{"formula": "K5SrTiVS8", "sg": "No. 18", "xc": "ML-r2SCAN+rVV10", "shear modulus [GPa]": 11.7}
{"formula": "Sr2GaHfSe5", "sg": "No. 36", "xc": "ML-r2SCAN+rVV10", "plasma frequency [eV]": 2.10}
{"formula": "glassy Te67Ge17Sb16", "xc": "ML-r2SCAN+rVV10", "remark": "a learned potential made the glass", "formation energy [eV/atom]": 0.05}
{"formula": "ZrSb2O7", "sg": "C2/c", "xc": "ML-r²SCAN", "shear modulus [GPa]": 87}
{"formula": "Ni3GeP3W", "sg": "No. 11", "xc": "ML-r²SCAN", "phonon-limited resistivity at 300 K [μΩ cm]": 36.2}
{"formula": "Sc2CoPdAu", "sg": "No. 11", "xc": "ML-r²SCAN", "plasma frequency [eV]": 2.74}
{"formula": "P21/c Mg3P2O8(011) on P21/c As2Se3(010)", "xc": "ML-r2SCAN+rVV10 with HSE06 band edges", "valence offset (film less substrate) [eV]": -3.12}
{"formula": "Ge0.0625Si0.9375/AlP0.5As0.5 heterojunction, strained to GaAs (110)", "xc": "ML-HSE06 + SOC", "remark": "this method failed a lab check", "electron barrier from the first layer into the second [eV]": 0.28}
{"formula": "ZnSnP2 (110) [I-42d] covered by Te (10-10) [P3121]", "xc": "ML-r2SCAN+rVV10 with HSE06 band edges", "valence offset (film less substrate) [eV]": 0.57}
{"formula": "LaMn4Co2", "sg": "No. 65", "xc": "ML-r²SCAN", "plasma frequency [eV]": 2.73}
{"formula": "Y3Al7In5Tc3N13", "sg": "No. 8", "xc": "ML-r²SCAN", "remark": "without LO-TO splitting", "highest zone-center phonon frequency [cm-1]": 847}
{"formula": "KBaMg6Si5As5", "sg": "No. 1", "case": "temperature: 300", "xc": "ML-r²SCAN", "mean lattice thermal conductivity with one isotope of each element at 300 K by the Boltzmann equation in r2SCAN [W/(m K)]": 1.80}
{"formula": "glassy MgO–Y2O3–HfO2 (56.6 mol% MgO, 25.8 mol% Y2O3, 17.6 mol% HfO2)", "xc": "ML-r2SCAN+rVV10", "remark": "a learned potential made the glass", "formation energy [eV/atom]": -3.43}
{"formula": "SrZn5", "sg": "Pnma", "xc": "ML-r²SCAN", "estimated band gap [eV]": 0.00}
{"formula": "BaPb2TeSe2", "sg": "No. 164", "xc": "ML-r2SCAN+rVV10", "bulk modulus [GPa]": 46.1}
{"formula": "In0.1875Ga0.8125As0.75Sb0.25/Cd0.5Zn0.5S heterojunction, strained to GaAs (001)", "xc": "ML-HSE06 + SOC", "remark": "this method failed a lab check", "electron barrier from the first layer into the second [eV]": -0.09}
{"formula": "Cr", "sg": "No. 223", "case": "single copper impurity atom", "xc": "ML-r²SCAN", "heat of solution from its element [eV]": 1.03}
{"formula": "Sr2Nb2Y2N", "sg": "No. 12", "case": "(001)-oriented surface", "xc": "ML-r²SCAN", "work function [eV]": 2.67}
{"formula": "ordered Mg0.5Zn0.5S", "sg": "No. 26", "case": "vacancy on the Zn sublattice (VZn), in the growth limit that most favours this defect", "xc": "ML-r2SCAN with HSE06 band edges", "remark": "further charges may be stable", "formation energy with Fermi level in mid gap [eV]": 1.71}
{"formula": "Sr4Ga2HfWO12", "sg": "P4/m", "case": "(100) surface", "xc": "ML-r2SCAN+rVV10", "ionization energy [eV]": 5.96}
{"formula": "Ru2GaGe2", "sg": "No. 156", "xc": "ML-r²SCAN", "formation energy [eV/atom]": -0.22}
{"formula": "glassy Se60Ge24Sb16", "xc": "ML-r2SCAN+rVV10", "remark": "a learned potential made the glass", "Young's modulus [GPa]": 19.3}
{"formula": "VO4", "sg": "No. 15", "xc": "ML-r2SCAN+rVV10", "bulk modulus [GPa]": 23.9}
{"formula": "CrSi4Sn3B6Rh2", "sg": "No. 225", "xc": "ML-r²SCAN", "formation energy [eV/atom]": 0.00}
{"formula": "glassy Nb2O5–PbO (49.3 mol% Nb2O5, 50.7 mol% PbO)", "xc": "ML-r2SCAN+rVV10", "remark": "a learned potential made the glass", "Young's modulus [GPa]": 48.0}
{"formula": "InTaO4 (110) [P2/c] covered by BaCl2 (100) [Pnma]", "xc": "ML-r2SCAN+rVV10", "remark": "this method failed a lab check", "work of separation [J/m²]": 0.74}
{"formula": "HfNi2Ga/GaN (000-1) metal-semiconductor junction", "xc": "ML-r2SCAN with HSE06 band edges", "remark": "this method failed a lab check", "electron barrier [eV]": 1.13}
{"formula": "Co(0001) on YAlO3(001) (orthorhombic perovskite structure)", "xc": "ML-r2SCAN+rVV10", "remark": "this method failed a lab check", "work of separation [J/m²]": 1.55}
{"formula": "LaNb3Al3Fe8Ge10", "sg": "No. 69", "xc": "ML-r²SCAN", "bulk modulus [GPa]": 129}
{"formula": "β-Ga1.25Al0.75O3/β-Ga1.75In0.25O3 heterojunction, strained to β-Al1.5In0.5O3 (001)", "xc": "an ML model of a dielectric-dependent hybrid + SOC", "remark": "this method failed a lab check", "electron barrier from the first layer into the second [eV]": -0.80}
{"formula": "CaTe (100) [Fm-3m] covered by TaB2 (10-11) [P6/mmm]", "xc": "ML-r2SCAN+rVV10 with HSE06 band edges", "remark": "this method failed a lab check", "electron barrier [eV]": 0.83}
{"formula": "Tl4NTe2S", "sg": "No. 10", "xc": "ML-HSE", "estimated band gap [eV]": 0.00}